The numbers that follow are not calculations or measurements: all are machine-learned estimates of what the specified method would give. Some random noise has been added.

Entry for one Fe atom in an interstitial position and Mn on the Zn sublattice on neighbouring sites in ZnO: ML-predicted HSE06 pair dissociation energy (energy needed to split the neutral pair into isolated neutral defects) = 1.66 eV.
Estimated binding energy (drop in energy from two distant neutral defects to one neutral pair) for Si occupying one O site adjacent to interstitial Ni in LaAlO3 (R-3c) (ML-predicted HSE06): 3.71 eV.
ML-predicted r2SCAN predicts the segregation energy (negative when the best interface site is more stable than a site inside the semiconductor) for a single Na interstitial located at the Si(111)/Mo3Si (A15) boundary (remark: an idealized interface) to be -0.7 eV.
The ML-predicted r2SCAN number for the interfacial dopant segregation energy of Zn at a site normally held by Si at the Mo3Si/Si(110) interface (remark: an idealized interface) is about -1.8 eV.
Result for interstitial Ti at an interface site in the PdIn (CsCl type)/Ge(001) stack (remark: an idealized interface), ML-predicted r2SCAN level, interface segregation energy: -2.1 eV.
As for the Cr interstitial and W at a site normally held by Ga side by side in β-Ga2O3, the pair stabilization energy (energy saved by combining two neutral defects into a neutral complex) with ML-predicted HSE06 comes out at 0.58 eV.
System: RuAl(110) on YF3(001) (β-YF3 structure) with 8.0 atoms/nm² of Cl where the two meet (remark: this method failed a lab check: a work of adhesion's change between two substrates); functional: ML-predicted r2SCAN+rVV10; relaxed work of adhesion: 0.52 J/m2.
For reference, the ML-predicted HSE06 complex binding energy (sum of the two neutral formation energies minus that of the neutral pair) for rutile GeO2 containing the Mo_i defect and a single La atom replacing Ge as nearest neighbours is 4.4 eV.
If ML-predicted HSE06 is used for ZnO (P63mc) with La substituting for Zn sitting right next to a single O vacancy, the resulting defect binding energy (pair and separate parts all uncharged, positive means bound) is 0.1 eV.
Entry for a complex of an extra Al atom between lattice sites and the O-on-Si substitution at nearest-neighbour separation in silicon (remark: all defects neutral): ML-predicted HSE06 binding energy = 3.5 eV.
ML-predicted HSE06 puts the neutral-pair binding energy (positive when the pair is more stable than its separate neutral parts) for SiC (F-43m) containing an interstitial vanadium atom and the Cr-on-Si substitution as nearest neighbours at 3.33 eV.
ML-predicted r2SCAN | a layer of In(101) on a substrate of N-ended TaN(0001) (tungsten carbide structure) with F at an areal density of 7.5 nm^-2 sandwiched between them (remark: not checked against measurements) | impurity-modified work of separation | about 1.45 J/m²
ML-predicted HSE06 predicts the pairwise binding energy for a defect pair in θ-Al2O3 with the N_i defect next to one Te atom in place of a host O atom (remark: all defects neutral) to be 0.9 eV.
Q: What is the ML-predicted r2SCAN work of adhesion (energy per area to part the interface into relaxed surfaces, leaving the impurity where the energy is lower) for the Bi(0001)/zircon-type ZrSiO4(101) stack with O impurities at 6.8e14 cm⁻² between the layers (remark: not checked against measurements)? A: 0.4 J/m².
